| Compound | Space group | System | Functional | Remark | Result |
|---|---|---|---|---|---|
| LuNbO4 | P2/c | - | ML-DD-RSH-CAM with spin-orbit coupling | - | predicted band gap 6.03 eV |
| (001) Sn2AlTi5 surface | I4/mcm | - | ML-RPBE | - | H adsorption energy (RPBE) -0.83 eV |
| Tl6TePd2Br8 | C2/c | - | ML-r2SCAN+rVV10 | - | predicted band gap 0.87 eV |
| HfMgAlS4 | Cm | - | ML-hybrid DFT (HSE06) | - | predicted band gap 0.26 eV |
| Bi4SrTe7 | P-3m1 | Sr vacancy migration, ion charge: 2, path: the easiest | ML-r2SCAN+rVV10 on a learned potential's paths | - | migration barrier 1.78 eV |
| (001) Sn2Hf4N surface | I4/mmm | - | ML-DFT (r2SCAN) | - | specific surface energy 0.84 J/m^2 |
| Sn2ThO6 | C2/m | - | ML-r2SCANh | - | total (electronic + ionic) dielectric constant 13.3 |
| GaHg2NaS4 | I-42m | Li-on-Hg substitution, at the defect's most favorable μ limit | ML-r2SCAN with HSE06 band edges | further charges may be stable | defect formation energy E^f for a mid-gap Fermi level 0.32 eV |
| Pd2Pt2Cu | P-3m1 | (01-12) surface | ML-DFT (r2SCAN) | - | work function φ 5.26 eV |
| Zr2SiN4 | Pmna | neutral vacancy on the N sublattice, at the N-rich extreme | ML-DFT (r2SCAN) | - | defect formation enthalpy ΔHf 2.80 eV |
| TlBi3Te6 | R3m | - | ML-r2SCAN and r2SCAN+rVV10 | - | electronic dielectric constant 24.5 |
| MoGaZn2Hf2O9 | P2/m | - | ML-r2SCAN+U+rVV10 | - | E_f -2.65 eV per atom |
| interface between crystalline CaRu and a-Al2O3, interfacial oxygen 2 nm⁻² | - | - | ML-DFT (r2SCAN) | a learned potential made the glass; this method failed a lab check | effective work function of the metal on the dielectric 3.25 eV |
| Mn2BiTe | I4/mmm | - | ML-DFT (r2SCAN) | - | modulus of elasticity in shear 12.4 GPa |
| BiAl0.75Y0.25O3/AgNbO3 on AgTaO3(001) | - | - | an ML model of a dielectric-dependent hybrid with spin–orbit coupling | this method failed a lab check | conduction-band edge of the second layer above that of the first layer -0.75 eV |
| Ga2TeSe4 | I4/m | - | ML-r2SCAN+rVV10 | - | modulus of elasticity in shear 24.4 GPa |
| Ni3ScP4 | P63/m | P and Ni on each other's sites, charge: 0 | ML-DFT (r2SCAN) | - | total energy change on exchanging the positions of two nearby atoms 2.38 eV |
| In0.6875Al0.1875Ga0.125As/Al0.3125Ga0.6875As0.9375Sb0.0625 interface on In0.75Al0.25As(001) | - | - | ML-HSE06 with spin–orbit coupling | this method failed a lab check | valence-band edge of the first layer above that of the second layer -0.23 eV |
| Sn–Zn–In–Zr–O glass (12.6 at.% Sn, 9.5 at.% Zn, 9.5 at.% In, 6.5 at.% Zr and 61.9 at.% O) | - | - | ML-r2SCAN+rVV10 | a learned potential made the glass | elastic modulus 116 GPa |
| H-terminated diamond(100) covered by Ag3In | - | - | ML-r2SCAN with HSE06 band edges | this method failed a lab check | n-type barrier height 4.91 eV |
| AmCs2Te3O12 | R-3m | - | ML-hybrid DFT (HSE06) | - | electronic dielectric constant 3.72 |
| cubic RbCl(110) on rhombohedral PdCoO2(01-12) | - | - | ML-r2SCAN+rVV10 | this method failed a lab check | ideal work of separation (W_sep) 0.50 J/m^2 |
| Sn5Ni2Cu4Al3Li3 | R3m | - | ML-r2SCAN+rVV10 | - | E_f -0.25 eV per atom |
| C4H6N8O4 | Fdd2 | - | ML-r2SCAN+rVV10 | - | E_f -0.13 eV per atom |
| (11-20) ThTeSe surface | R3m | - | ML-r2SCAN+rVV10 | - | valence band maximum below the vacuum level 5.09 eV |
| Y3AsTe3 | I4132 | Y and Te on each other's sites, charge: 0 | ML-DFT (r2SCAN) | - | total energy change on exchanging the positions of two nearby atoms 6.77 eV |
| BiCd4SbO8 | Cmmm | T/K = 300 | ML-DFT (r2SCAN) | - | lattice thermal conductivity without isotope scattering 2.82 W m⁻¹ K⁻¹ |
| Be3Sn2Te6Pd3Se4 | P1 | temperature: 300 | ML-r2SCAN+rVV10 | - | isotope-pure κph at room temperature, averaged over directions (BTE, r2SCAN) 5.0 W m⁻¹ K⁻¹ |
| Ag3Sb on Ga2AsP(001) | - | - | ML-r2SCAN with HSE06 band edges | this method failed a lab check | n-type barrier height 1.31 eV |
| Mg5SrKPO9 | Cm | - | ML-DFT (r2SCAN) | - | modulus of elasticity in shear 56 GPa |
| CuBe2BS4 | P1 | at 300 K | ML-DFT (r2SCAN) | - | lattice thermal conductivity without isotope scattering 16.4 W m⁻¹ K⁻¹ |
| β-Al0.25In0.25Ga1.5O3/β-Al1.5In0.25Ga0.25O3 on β-AlGaO3(010) | - | - | an ML model of a dielectric-dependent hybrid with spin–orbit coupling | this method failed a lab check | valence-band edge of the first layer above that of the second layer 0.25 eV |